Sc3GaO6 (Cmc21), (010) surface; ML-r²SCAN+rVV10; VBM depth below vacuum 7.1 eV
LuInO3 (P6_3cm, no. 185); ML-r2SCAN; ε∞ 4.1
Cu3Ba (Cmcm), (021) surface; ML-r2SCAN; work function Φ 2.4 eV
AgFeNb2O7 (P-1, no. 2); ML-r²SCAN+U; electron band mass 9 m_0
Hf3TaRh (I4mm, no. 107); ML-r2SCAN; ρ(300 K) 38 micro-ohm cm
Nd3IrO7 (Pm); ML-r²SCAN+U (remark: without LO-TO splitting); highest optical phonon frequency at Γ 721 cm^-1
tetragonal CoPt(001) contact on tetragonal BaTiO3(110), fit 2; ML-r²SCAN+rVV10 with HSE06 band edges (remark: this method failed a lab check); n-type SBH 0.1 eV
ErH2/AlGaAs2(001); ML-r²SCAN with HSE06 band edges (remark: this method failed a lab check; 4f levels left out); n-type SBH 0.6 eV
Mg3FeTiN4 (Cmm2, no. 35); ML-r2SCAN; heat of formation -1.0 eV per atom
NdBi2TiNbO9 (P2_1, no. 4); ML-r2SCAN; ε∞ 5.6
scandium difluoride (Immm, no. 71), neutral fluorine vacancy, F-rich conditions; ML-LDA; defect formation enthalpy ΔHf 6.4 eV
C2H9CoNO7P2 (P-1, no. 2); ML-r²SCAN+U; heat of formation -1.2 eV per atom
P63/mmc PtSb(10-10) on P63/mmc YCuO2(11-22), fit 3; ML-r²SCAN+rVV10 with HSE06 band edges (remark: this method failed a lab check); n-type SBH 2.5 eV
SrZnAl2S5 (Pna2_1, no. 33), (010)-oriented surface; an ML model of the study of adsorption in HSE06 (starting from r²SCAN's structures); E_ads of CO (HSE06) -0.4 eV
Mg4Mn2ZnCd6Hg2S15 (P1, no. 1); ML-GW (G₀W₀@r²SCAN); estimated Eg 2.4 eV
Ba2B7C4N3 (Cmce, no. 64), (100)-oriented surface; ML-r2SCAN; VBM depth below vacuum 1.4 eV
In4GeS4 (Pa-3, no. 205), iridium substitutional on germanium; an ML model of the study of a defect (r²SCAN, against HSE06's band edges, with one trapped carrier's self-interaction removed) (remark: further charges may be stable); ΔHf of the defect at EF = E_VBM + Eg/2 in its most favorable growth limit 3.0 eV
zirconium pyrophosphate (Pa-3, no. 205), phosphorus interstitial; ML-HSE06 (remark: further charges may be stable); (1+/0) level relative to the valence band maximum 4.8 eV
cadmium tin phosphide (P-4m2, no. 115), phosphorus vacancy, at the allowed chemical potentials that minimize its formation energy; ML-r²SCAN+rVV10 with HSE06 band edges (remark: further charges may be stable); defect formation enthalpy with the Fermi energy at midgap 1.4 eV
MgCdS2 (P3m1); ML-r2SCAN; bulk modulus B 60 GPa
Se53S22Si17Sb8 glass; ML-HSE06 (remark: a learned potential made the glass); estimated electronic band gap ignoring tail states 2.6 eV
Y2Bi3Te (P4mm, no. 99); ML-r2SCAN; average linear thermal expansion coefficient at 300 K 15 ppm/K
cubic TaC(100) on a cubic SrHg(110) substrate; ML-r²SCAN+rVV10 (remark: this method failed a lab check); interfacial work of separation 1.4 J m-2
YMg2Ge (Cmmm, no. 65); ML-r2SCAN; heat of formation -0.4 eV per atom
Ag32N15S8O16F (P1); ML-r2SCAN; bulk modulus B 58 GPa
La3Al2Si2 (Immm, no. 71), neutral silicon vacancy, Si-rich conditions; ML-r2SCAN; defect formation enthalpy ΔHf 2.6 eV
HfUTa4SnC4 (P6_3mc, no. 186); ML-r2SCAN; intraband plasma frequency 2.7 eV
Ba3Ge4N2 (P4); ML-r2SCAN; heat of formation -0.6 eV per atom
Ta(110) on NaF(110) (rock salt structure); ML-r²SCAN+rVV10 with HSE06 band edges; n-type SBH 1.9 eV
STO (R-3c, no. 167), (10-14)-oriented surface, from the bulk band edges; ML-HSE06; VBM depth below vacuum 7.2 eV
NiPTcO7 (R-3, no. 148); ML-r²SCAN+U+rVV10; shear elastic modulus 38 GPa
M′-type neodymium tantalate, oxygen vacancy; ML-DD-RSH-CAM (remark: further charges may be stable; 4f levels left out); (0/1−) level relative to the valence band maximum 5.9 eV